Estimates, from a fitted model

Columns: ML-estimated mean atomic volume [Å³]; ML-estimated formation enthalpy [eV/atom]
WIn2As2 = 22.4, -0.12
Ni2Pb3O8 (space group P4332) = 12.54, -1.06
F3GaH4O2 = 8.76, -1.85
Zn(CdN)2 = 14.20, 0.17
MnAsSe3 = 23.8, -0.42
Pr5Br11 = 32.0, -2.11
BrCuNSe = 22.9, -0.03
PrP2H4BrO7 = 12.81, -2.09
CaIn2Pd (space group Cmcm) = 22.4, -0.66
K3In0.2Bi1.8Br9 = 35.7, -1.30
Ta2PbSe2O11 = 14.81, -1.90
CsCa4Ba3Cu3Sb7O28 = 13.94, -2.18
LaH3C3O6 = 10.56, -1.57
Li2Cu6P3H3O16 = 10.35, -1.70
YbAg0.4Cu0.6Bi = 24.9, -0.55
Br16Ga4Hg11P4 = 30.3, -0.62